Estimated by a model fitted to DFT

| Crystal | Space group | System | Theory | Remark | Result |
|---|---|---|---|---|---|
| monoclinic HfO2 | P21/c | Ti-Cd pair (Ti_Hf–Cd_Hf) | ML-HSE06 | - | E_bind (positive = bound) for neutral pair from neutral constituents 0.33 eV |
| alpha-GaN | - | F-C pair (F_i–C_N) | surrogate HSE06 | - | E_bind (positive = bound) for C_N⁰ + F_i⁰ ⇌ (C_N–F_i)⁰ 1.78 eV |
| alpha-quartz SiO2 | P3221 | Na on Si's site next to interstitial Cu | ML-HSE06 | - | E_bind (positive = bound) for Na_Si⁻ + Cu_i⁺ ⇌ (Na_Si–Cu_i)⁰ 3.19 eV |
| β-Si3N4 | - | Mg-C pair (Mg_Si–C_Si) | surrogate HSE06 | - | E_bind (positive = bound) for C_Si⁰ + Mg_Si²⁻ ⇌ (C_Si–Mg_Si)²⁻ 0.62 eV |
| 4H-CSi | P6$_3$mc | pair made of a Mn atom occupying a C lattice site and a Cl atom occupying a C lattice site | ML-HSE06 | shallow levels aren't counted | E_CBM - E(3+/2+) 2.33 eV |
| ZrO2 | P42/nmc | vanadium interstitial migration, tetragonal, charge state +2 | ML-HSE06 | - | migration barrier 2.16 eV |
| diamond cubic Si | Fd-3m | Si-Na pair (Si_i–Na_i) | surrogate HSE06 | shallow levels aren't counted | E(0/-) - E_VBM 0.93 eV |
| c-BN | - | pair made of a vanadium interstitial and an O interstitial | surrogate HSE06 | - | E_bind (positive = bound) for O_i⁰ + vanadium_i⁰ ⇌ (O_i–vanadium_i)⁰ 3.29 eV |
| wurtzite AlN | P63mc | Fe-Ag pair (Fe_Al–Ag_Al) | ML-HSE06 | - | E_bind (positive = bound) for Ag_Al⁺ + Fe_Al⁰ ⇌ (Ag_Al–Fe_Al)⁺ 0.38 eV |
| alpha-Al2O3 | R-3c | O-I pair (O_i–I_O) | surrogate HSE06 | - | E_bind (positive = bound) for I_O⁻ + O_i²⁻ ⇌ (I_O–O_i)³⁻ 0.52 eV |
| ordered Hf0.5Zr0.5O2 | Pc | Cu-Zr pair (Cu_i–Zr_O), an ordered alloy | ML-estimated HSE06 | shallow levels aren't counted | E_CBM - E(2-/3-) 0.38 eV |
| zinc-blende GaAs | F-43m | W on Ga's site next to a vacancy of Ga | surrogate HSE06 | shallow levels aren't counted | E(0/-) - E_VBM 0.78 eV |
| LaAlO3 | R-3c | Pd migration by the interstitial mechanism, rhombohedral, charge +1 | ML-predicted r2SCAN | - | migration barrier 1.72 eV |